Learned estimates of DFT results for real and hypothetical materials:

[ML-r2SCAN+rVV10] C12H28N12O2 (P-1): effective mass of electrons = 5.5 mₑ